Machine-learning estimates, not calculations

α-Al2O3, Nb_Al-O_i pair
functional: ML-estimated HSE06
remark: shallow levels aren't counted
+2/0 ionization level above the VBM: 2.81 eV

NiSi, Te_Ni bound to a nearest-neighbour Ni vacancy, orthorhombic
functional: surrogate r2SCAN
kinetic barrier to long-range diffusion: 2.41 eV

rutile TiO2, Zr_Ti-V_Ti pair
functional: ML-estimated HSE06
binding energy (positive if they attract) (Zr_Ti(0) + v_Ti(0) → Zr_Ti–v_Ti(0)): -0.02 eV

Y3Al5O12 [Ia-3d], Sn atom at an interstitial site in charge state +2, garnet
functional: ML-estimated HSE06
migration barrier: 1.03 eV

3C-SiC [F-43m], defect pair of a substitutional vanadium impurity at the C site and the Ni interstitial
functional: estimated HSE06
pairing energy ((vanadium_C–Ni_i)^{×} formed from vanadium_C^{×} + Ni_i^{×}, energy released on pairing): 0.69 eV

rutile SnO2 [P42/mnm], W on Sn's site next to Y on Sn's site
functional: ML-HSE06
pair binding energy for a Fermi level at the valence band's top: 0.27 eV

Si, -2 state of Cd_Si + V_Si complex, diamond-cubic
functional: ML-r2SCAN
migration enthalpy: 1.74 eV

tetragonal ZrO2, interstitially diffusing Si, q = +2
functional: ML-predicted r2SCAN
migration energy: 1.68 eV

β-Ga2O3, Zn-on-Ga substitution next to the Mn-on-Ga substitution
functional: surrogate HSE06
charge-neutral pair binding energy: 1.3 eV

BN [F-43m], Ca_i with charge +2, zinc-blende
functional: surrogate r2SCAN
migration enthalpy: 2.07 eV

HfZrO4 [Pc], complex of La at a site normally held by Hf and one Ti atom in place of a host Zr atom at nearest-neighbour separation, an ordered alloy
functional: ML-predicted HSE06
remark: shallow levels aren't counted
-2/-3 level, VBM-referenced: 5.31 eV

zincite (ZnO), vacant O site as a nearest neighbour of F at an interstitial site
functional: surrogate HSE06
pair binding energy at total charge -1: 0.65 eV

β-Si3N4, C on N's site next to Mn on Si's site
functional: ML-estimated HSE06
reaction energy gain for C_N(0) + Mn_Si(+1) → C_N–Mn_Si(+1): 0.44 eV

zinc-blende InP, complex of the O-on-P substitution and Li at a site normally held by In at nearest-neighbour separation
functional: estimated HSE06
fixed-charge binding energy (q = -1): 1.41 eV

HfO2 [P21/c], vanadium migration by the interstitial mechanism, monoclinic, charge +5
functional: ML-predicted DFT-r2SCAN
migration barrier: 2.22 eV

fluorite CaF2, single Y atom replacing Ca immediately neighbouring a single Sn atom replacing Ca
functional: surrogate HSE06
binding energy evaluated at mid-gap: -0.56 eV